Machine-learning estimates, not calculations

Crystal & Symmetry & System & Functional & Remark & Result \\
\hline
zinc-blende SiC & - & complex of an In atom occupying a C lattice site and a Cr interstitial defect (In$_\text{C}$–Cr$_\text{i}$) & ML-estimated DFT-HSE06 & - & binding energy (positive if they attract) (In_C(+1) + Cr_i(+2) → In_C–Cr_i(+3)) 0.71 eV \\
ZB GaAs & - & complex of a Sr atom occupying a Ga lattice site and a Mn interstitial defect (Sr$_\text{Ga}$–Mn$_\text{i}$) & ML-predicted DFT-HSE06 & - & binding energy (positive if they attract) (Fermi level at the conduction band's bottom) 0.22 eV \\
α-Al$_2$O$_3$ & R$\bar{3}$c & complex of a Cu atom occupying an Al lattice site and a N atom occupying an O lattice site (CuAl–NO) & ML-predicted DFT-HSE06 & - & binding energy (positive if they attract) (Cu_Al(0) + N_O(+3) → Cu_Al–N_O(+3)) 2.62 eV \\
monoclinic HfO$_2$ & - & complex of an In atom occupying a Hf lattice site and the O self-interstitial (In$_\text{Hf}$–O$_\text{i}$) & ML-DFT-HSE06 & shallow levels aren't counted & transition level above valence band (-1/-3) 2.7 eV \\
Si & Fd$\bar{3}$m & V$_\text{Si}$-mediated N$_\text{Si}$ diffusion, diamond-cubic, +2 charge state & surrogate DFT-HSE06 & - & migration barrier 2.91 eV \\
monoclinic ZrO$_2$ & P2$_1$/c & complex of an In atom occupying a Zr lattice site and a La atom occupying a Zr lattice site (InZr–LaZr) & ML-estimated DFT-HSE06 & - & binding energy (positive if they attract) (In_Zr(0) + La_Zr(0) → In_Zr–La_Zr(0)) 1.27 eV \\
wurtzite GaN & P6$_3$mc & complex of a Cu atom occupying a Ga lattice site and a H interstitial defect (Cu$_\text{Ga}$–H$_\text{i}$) & ML-estimated DFT-HSE06 & shallow levels aren't counted & transition level above valence band (0/-1) 1.01 eV \\
w-AlN & - & complex of a Sc atom occupying an Al lattice site and the Al self-interstitial (Sc$_\text{Al}$–Al$_\text{i}$) & ML-estimated DFT-HSE06 & - & binding energy (positive if they attract) (Fermi level at the valence band's top) 0.68 eV \\
HfSiO$_4$ & I4$_1$/amd & V$_\text{O}$-mediated I$_\text{O}$ diffusion, zircon-type, +1 charge state & surrogate DFT-r2SCAN & - & migration barrier 4.32 eV \\
C & Fd$\bar{3}$m & Ti diffusing interstitially, diamond-cubic, +2 charge state & ML-estimated DFT-HSE06 & - & migration barrier 2.1 eV \\
cubic In$_2$O$_3$ & - & complex of a Ti atom occupying an In lattice site and a Fe interstitial defect (Ti$_\text{In}$–Fe$_\text{i}$) & ML-estimated DFT-HSE06 & shallow levels aren't counted & transition level above valence band (+3/+2) 1.67 eV \\
alpha-quartz SiO$_2$ & P3$_2$21 & complex of an Al atom occupying a Si lattice site and a Sr atom occupying a Si lattice site (AlSi–SrSi) & estimated DFT-HSE06 & - & binding energy (positive if they attract) (between neutral defects) 1.96 eV \\
Y$_2$O$_3$ & Ia$\bar{3}$ & Hf diffusing interstitially, bixbyite, +4 charge state & ML-estimated DFT-r2SCAN & - & migration barrier 2.07 eV \\
InGaZnO$_4$ & P2/m & complex of a La atom occupying an In lattice site and a Zr atom occupying a Zn lattice site (LaIn–ZrZn), chemically ordered alloy & estimated DFT-HSE06 & - & binding energy (positive if they attract) (Fermi level at the valence band's top) -0.02 eV \\
cubic CaF$_2$ & - & complex of a Re atom occupying a Ca lattice site and an O interstitial defect (Re$_\text{Ca}$–O$_\text{i}$) & ML-DFT-HSE06 & - & binding energy (positive if they attract) (Fermi level at the conduction band's bottom) -0.79 eV \\
wurtzite ZnO & P63mc & Mn on Zn's site next to Mo on Zn's site & estimated DFT-HSE06 & - & binding energy (positive if they attract) (between neutral defects) 0.29 eV \\